Machine-learning estimates, not calculations

Calculations on Ni migration by the vacancy mechanism in CoSi2 (Fm-3m) (fluorite-type, on Si's site, paired with a vacancy of Si) with ML-predicted r2SCAN yield a migration barrier of 1.69 eV. Calculations on Li in an interstitial position next to an Y dopant on an Al site (Liᵢ–Y_{Al}) in wurtzite aluminum nitride (P6₃mc) with ML-HSE06 (remark: shallow levels aren't counted) yield a (+/−) charge transition level above the VBM of 5.24 eV.